Learned estimates of DFT results.

Calculations on Zn₂FeGaO₅ in Fmmm with ML-r²SCAN+U yield a hole mass (along c) of 5 m_e.
Calculations on Hg₃BeTe₄ in I4̄2m with ML-r²SCAN+rVV10 yield a hole mass (along c) of 0.5 m_e.
With ML-r²SCAN+rVV10, we obtain for LiYTe2 in C2 a hole mass (along c) of 0.4 m_e.
With ML-r²SCAN+rVV10, we obtain for Sr₃CaSb₂Se in Immm a hole mass (along c) of 0.6 m_e.
Calculations on zirconium fluoride in I4₁/amd with ML-r²SCAN yield a hole mass (along c) of 5 m_e.
With ML-r²SCAN, we obtain for CaLi₂O₅ in Pmmn a hole mass (along c) of 5 m_e.
With ML-r²SCAN+rVV10, we obtain for La₄MnSe₇ in Cm a hole mass (along c) of 1.2 m_e.
With ML-r²SCAN+rVV10, we obtain for Mg₆N₂Te₃ in R3̄c a hole mass (along c) of 0.4 m_e.
Calculations on barium hexafluorohafnate in Cmme with ML-r²SCAN yield a hole mass (along c) of 6 m_e.
With ML-r²SCAN+rVV10, we obtain for LiSrCl₆ in P3̄1m a hole mass (along c) of 1.8 m_e.
Calculations on La2MnTiS6 in P21/c with ML-r²SCAN+U yield a hole mass (along c) of 2.2 m_e.
Calculations on Al₂O₂BrCl in C2/m with ML-r²SCAN+rVV10 yield a hole mass (along c) of 5 m_e.
With ML-r²SCAN, we obtain for Na₄CrIr₃S₈ in R3̄m a hole mass (along c) of 3 m_e.
Calculations on hafnium(IV) fluoride in I4₁/amd with ML-r²SCAN yield a hole mass (along c) of 5 m_e.
Calculations on YNiO(PO4) in P-1 with ML-r²SCAN+U yield a hole mass (along c) of 4 m_e.
With ML-r²SCAN, we obtain for La₆Mg₄Be₂Zn₄Te₁₉ in Cmc2₁ a hole mass (along c) of 1.0 m_e.
Calculations on Lu4O5 in P1 with ML-r²SCAN yield a hole mass (along c) of 2.2 m_e.
Calculations on Hf₂Ti₄Tl₂TeO₁₆ in I4̄2m with ML-r²SCAN yield a hole mass (along c) of 5 m_e.
With ML-r²SCAN+rVV10, we obtain for CsRb₂K₃Cl₆ in C2/m a hole mass (along c) of 5 m_e.
With ML-r²SCAN, we obtain for TlZnNdS₃ in P1̄ a hole mass (along c) of 1.0 m_e.
Calculations on KSi₆P₃H₄ in R3m with ML-r²SCAN yield a hole mass (along c) of 2.5 m_e.
Calculations on Er₆NbTe₁₂PO₃₈ in P1̄ with ML-r²SCAN yield a hole mass (along c) of 6 m_e.
Calculations on CaAgPdF₆ in I4/m with ML-r²SCAN yield a hole mass (along c) of 4 m_e.
With ML-r²SCAN+U, we obtain for CaLaTlO₄ in P2₁2₁2₁ a hole mass (along c) of 4 m_e.